## In0.5Al0.125Ga0.375As/Al0.625Ga0.375As0.4375P0.5625 heterostructure on InP(001)
ML-HSE06+SOC results
remark: this method failed a lab check
conduction band offset ΔEc (positive if lower in In0.5Al0.125Ga0.375As): 0.37 eV

## InxAl1−xSb (x = 0.1875)/AlxGa1−xSb (x = 0.5) heterostructure on In0.3125Ga0.6875Sb(001)
ML-HSE06+SOC results
remark: this method failed a lab check
conduction band offset ΔEc (positive if lower in In0.1875Al0.8125Sb): -0.26 eV

## InAs1−xSbx (x = 0.125)/InxAl1−xAs (x = 0.1875) heterostructure on AlAs0.4375Sb0.5625(001)
ML-HSE06+SOC results
remark: this method failed a lab check
conduction band offset ΔEc (positive if lower in InAs0.875Sb0.125): 0.94 eV

## AlAs1−xSbx (x = 0.4375)/AlSb heterostructure on InP(001)
ML-HSE06+SOC results
remark: this method failed a lab check
conduction band offset ΔEc (positive if lower in AlAs0.5625Sb0.4375): 0.03 eV

## InxGa1−xAs (x = 0.25)/GaP heterostructure on AlP(001)
ML-HSE06+SOC results
remark: this method failed a lab check
conduction band offset ΔEc (positive if lower in In0.25Ga0.75As): 0.30 eV

## GaAs/InxAl1−xAs (x = 0.125) heterostructure on Al0.125Ga0.875P(001)
ML-HSE06+SOC results
remark: this method failed a lab check
conduction band offset ΔEc (positive if lower in GaAs): -0.43 eV

## In0.75Ga0.25As/In0.375Al0.375Ga0.25As on AlAs(001)
ML-HSE06+SOC results
remark: this method failed a lab check
conduction band offset ΔEc (positive if lower in In0.75Ga0.25As): 0.57 eV

## AlAs1−xSbx (x = 0.875)/AlxGa1−xSb (x = 0.375) heterostructure on In0.3125Ga0.6875Sb(001)
ML-HSE06+SOC results
remark: this method failed a lab check
conduction band offset ΔEc (positive if lower in AlAs0.125Sb0.875): -0.16 eV

## In0.3125Al0.4375Ga0.25N/In0.1875Al0.6875Ga0.125N heterostructure on GaN(10−10)
ML-HSE06+SOC results
remark: this method failed a lab check
conduction band offset ΔEc (positive if lower in In0.3125Al0.4375Ga0.25N): 0.56 eV

## In0.4375Al0.5625As/In0.75Ga0.25As0.625P0.375 on In0.625Al0.375As(001)
ML-HSE06+SOC results
remark: this method failed a lab check
conduction band offset ΔEc (positive if lower in In0.4375Al0.5625As): -0.54 eV

## InxGa1−xN (x = 0.25)/Mg0.25Cd0.125Zn0.625O heterostructure on ZnO(0001)
ML-HSE06+SOC results
remark: this method failed a lab check
conduction band offset ΔEc (positive if lower in In0.25Ga0.75N): 0.31 eV

## ZnTe/GaAs1−xSbx (x = 0.75) heterostructure on In0.5Al0.5As(001)
ML-HSE06+SOC results
remark: this method failed a lab check
conduction band offset ΔEc (positive if lower in ZnTe): -0.72 eV

## AlAs1−xPx (x = 0.375)/InxGa1−xP (x = 0.1875) heterostructure on GaAs(110)
ML-HSE06+SOC results
remark: this method failed a lab check
conduction band offset ΔEc (positive if lower in AlAs0.625P0.375): 0.20 eV

## In0.4375Ga0.5625As0.4375Sb0.5625/In0.1875Al0.75Ga0.0625As0.25Sb0.75 heterostructure on GaSb(001)
ML-HSE06+SOC results
remark: this method failed a lab check
conduction band offset ΔEc (positive if lower in In0.4375Ga0.5625As0.4375Sb0.5625): 0.91 eV

## GaAs1−xSbx (x = 0.75)/InxGa1−xAs (x = 0.8125) heterostructure on In0.75Ga0.25P(110)
ML-HSE06+SOC results
remark: this method failed a lab check
conduction band offset ΔEc (positive if lower in GaAs0.25Sb0.75): -0.61 eV

## AlxGa1−xSb (x = 0.5625)/InxGa1−xAs (x = 0.75) heterostructure on AlSb(001)
ML-HSE06+SOC results
remark: this method failed a lab check
conduction band offset ΔEc (positive if lower in Al0.5625Ga0.4375Sb): -1.34 eV